Surrogate-model predictions

monoclinic HfO2 (P21/c), Cu on Hf's site next to interstitial F
functional: ML-predicted HSE06
remark: shallow levels aren't counted
transition level ε(3−/4−) measured from the VBM: 3.47 eV